Properties predicted by machine learning

amorphous Ta81N19 oxide / ML-r2SCAN+rVV10 (remark: a learned potential made the glass) / density (d): 6.93 g/cm^3
amorphous Al40Sc33Hf27 oxide / ML-r2SCAN+rVV10 (remark: a learned potential made the glass) / density (d): 5.43 g/cm^3